A fitted model's guesses for possibly hypothetical materials

When TiGaSeS glass (atomic ratio Ti:Ga:Se:S = 25:12:8:55) is calculated with ML-r2SCAN+rVV10 (remark: a learned potential made the glass), the elastic modulus (E) is 50 GPa.
When BiCa₂SbO₆ (P2₁/c) is calculated with ML-r2SCAN+U, the electron effective mass m* is 0.7 m₀.